Q: What does ML-r²SCAN give for Mg4Ag3PdSr2 [P-4m2]?
A: The imaginary part of the interband dielectric function at 1.5 eV is 13.7.